According to ML-r2SCAN+D3, amorphous As40Ga7Se53 (remark: a learned potential made the glass) has a predicted gap without tail states of 1.60 eV.
At the ML-r²SCAN level, Zn4ScNbO8 (space group #65) shows an electronic permittivity of 4.81.